Estimated by a model fitted to DFT

At the estimated r2SCAN+rVV10 level, hexagonal WC(101̄0) on top of rhombohedral Pd₂₀Te₇(112̄0) shows a work per unit area to separate the interface into two free surfaces of 2.73 J/m². At the estimated r2SCAN+rVV10 level, Zn(0001)/Ta-terminated Ta₂AlC(0001) (remark: this method has passed no lab check, and failed one on pairs that react) shows a reversible work per unit area to separate the interface into two free surfaces of 3.54 J/m². At the estimated r2SCAN+rVV10 level, fcc Pd(111) on top of sillenite Bi₁₂GeO₂₀(100) (remark: this method failed a lab check: work of separation) shows a work per unit area to separate the interface into two free surfaces of 1.34 J/m². At the estimated r2SCAN+rVV10 level, cubic LaMg(110) on top of rhombohedral RbLaSe₂(101̄4) (remark: this method failed a lab check: work of separation) shows a work per unit area to separate the interface into two free surfaces of 0.67 J/m². At the estimated r2SCAN+rVV10 level, orthorhombic CsS(011) on top of cubic ZnS(110) shows a work per unit area to separate the interface into two free surfaces of 0.25 J/m². According to estimated r2SCAN+rVV10, monoclinic Ir₄Si₅(001) on top of cubic SrO(100) (remark: this method failed a lab check: work of separation) has a work per unit area to separate the interface into two free surfaces of 1.76 J/m². According to estimated r2SCAN+rVV10, C15 ScNi₂(110) on top of fcc Ag(110) has a work per unit area to separate the interface into two free surfaces of 3.22 J/m². At the estimated r2SCAN+rVV10 level, Fd-3m SrPd2(111) on Im-3m Na(110) shows a work per unit area to separate the interface into two free surfaces of 0.98 J/m².